Machine-learning estimates, not calculations

formula, functional, remark, work of separation per unit area [J m-2]
Pnnm PtGe2(010) on P-1 Nb2Se9(001), ML-estimated r²SCAN+rVV10, this method failed a lab check: work of separation, 0.71
tetragonal Zr₃Te (110)/B2 YAg (100) junction, ML-estimated r²SCAN+rVV10, -, 2.69
tetragonal SnO₂ (110)/cubic NaCl (110) junction, ML-estimated r²SCAN+rVV10, -, 0.77
mullite-type Bi₂Al₄O₉ (001)/rhombohedral SbI₃ (01-12) junction, ML-estimated r²SCAN+rVV10, -, 0.61